Machine-learning estimates, not calculations

| crystal | method | remark | work of separation [J/m²] |
|---|---|---|---|
| film of NaLuS2(10-14) [R-3m] on Pb2ZrTiO6(110) [I4mm] [perovskite (100)] | ML-predicted r2SCAN+rVV10 | - | 1.56 |
| film of HfGe2(010) [Cmcm] on La3TaO7(001) [Cmcm] | ML-predicted r2SCAN+rVV10 | this method failed a lab check: work of separation | 2.06 |
| film of Hf3AlN(001) [Cmcm] on LiZn(111) [Fd-3m] | ML-predicted r2SCAN+rVV10 | - | 2.17 |
| film of TiSi2(001) [Cmcm] on Li(100) [Im-3m] | ML-predicted r2SCAN+rVV10 | - | 1.75 |
| film of Cu(100) [Fm-3m] on TiSb2(110) [I4/mcm] | ML-predicted r2SCAN+rVV10 | - | 2.25 |
| film of HfO2(100) [P4_2/nmc] on ScNbO4(010) [P2/c] | ML-predicted r2SCAN+rVV10 | - | 1.65 |
| film of C(111) [Fd-3m] on SbI3(0001) [R-3] | ML-predicted r2SCAN+rVV10 | - | 0.53 |
| Cmcm CrB(111) on Fm-3m GeTe(100) | ML-predicted r2SCAN+rVV10 | this method failed a lab check: work of separation | 1.71 |